Estimated by a model fitted to DFT

| Crystal | Method | Remark | Ideal work of separation [J m⁻²] |
|---|---|---|---|
| hexagonal Y5Ge3(0001) grown on hexagonal Zr5Al3C(0001) | estimated r2SCAN+rVV10 | - | 3.8 |
| hexagonal MnBi(10-10) grown on tetragonal MgSiAs2(100) | estimated r2SCAN+rVV10 | this method failed a lab check: work of separation | 1 |